At the ML-DFT (r2SCAN) level, Ag5 Nb6 Ru1 (Cmmm, #65) shows a bare plasma frequency ω_pl of 4.13 eV.
At the ML-DFT (r2SCAN) level, As6 Hf1 Mg2 Nb3 (C2/m, #12) shows a bare plasma frequency ω_pl of 2.68 eV.
At the ML-DFT (r2SCAN) level, FeZr32Te31 (Cm) shows a bare plasma frequency ω_pl of 1.45 eV.
At the ML-DFT (r2SCAN) level, Ca2 In3 Pd1 (P6_3/mmc, #194) shows a bare plasma frequency ω_pl of 3.83 eV.
At the ML-DFT (r2SCAN) level, Ce2 P4 Sc1 Zr1 (P2/m, #10) shows a bare plasma frequency ω_pl of 3.12 eV.
According to ML-DFT (r2SCAN), SrAu4In6 (I-42m) has a bare plasma frequency ω_pl of 4.08 eV.
At the ML-DFT (r2SCAN) level, Hg1 P1 Ta1 Ti1 (Amm2, #38) shows a bare plasma frequency ω_pl of 2.53 eV.
At the ML-DFT (r2SCAN) level, Ba3 In4 Ir8 Nb2 Pd1 Sc4 (R-3m, #166) shows a bare plasma frequency ω_pl of 2.30 eV.
At the ML-DFT (r2SCAN) level, Ba2 Ca9 Sr1 (P4/mmm, #123) shows a bare plasma frequency ω_pl of 2.31 eV.
At the ML-DFT (r2SCAN) level, Ca1 Pd1 Ti1 (Imma, #74) shows a bare plasma frequency ω_pl of 2.73 eV.
At the ML-DFT (r2SCAN) level, Cu4 Y3 Zn4 (Immm, #71) shows a bare plasma frequency ω_pl of 4.64 eV.
According to ML-DFT (r2SCAN), Bi2 Si1 Ti1 (Cmmm, #65) has a bare plasma frequency ω_pl of 4.77 eV.
According to ML-DFT (r2SCAN), Be2 Fe2 Zn3 (C2/m, #12) has a bare plasma frequency ω_pl of 3.71 eV.
At the ML-DFT (r2SCAN) level, Hg1 Pd1 V6 (Pm-3, #200) shows a bare plasma frequency ω_pl of 1.86 eV.
According to ML-DFT (r2SCAN), Rh1 Ru3 Ti4 (P4/mmm, #123) has a bare plasma frequency ω_pl of 3.91 eV.
At the ML-DFT (r2SCAN) level, MgFe3 (P-6m2) shows a bare plasma frequency ω_pl of 5.54 eV.
At the ML-DFT (r2SCAN) level, Au7 Mg2 (Cmcm, #63) shows a bare plasma frequency ω_pl of 6.13 eV.
According to ML-DFT (r2SCAN), Al1 Pd2 Te2 (Immm, #71) has a bare plasma frequency ω_pl of 4.45 eV.
At the ML-DFT (r2SCAN) level, Fe3 Sc2 W3 (Immm, #71) shows a bare plasma frequency ω_pl of 3.00 eV.
At the ML-DFT (r2SCAN) level, La3Yb2Be9P19 (Pnma) shows a bare plasma frequency ω_pl of 1.00 eV.
According to ML-DFT (r2SCAN), Cu1 Ni46 Re2 Si18 Y1 (I4mm, #107) has a bare plasma frequency ω_pl of 1.93 eV.
According to ML-DFT (r2SCAN), Al1 Rh4 Si3 Ta2 (P-4m2, #115) has a bare plasma frequency ω_pl of 3.52 eV.
At the ML-DFT (r2SCAN) level, MnPdGa (I4mm) shows a bare plasma frequency ω_pl of 6.38 eV.
According to ML-DFT (r2SCAN), Al5 Co1 Pd1 Sr1 (Imm2, #44) has a bare plasma frequency ω_pl of 4.43 eV.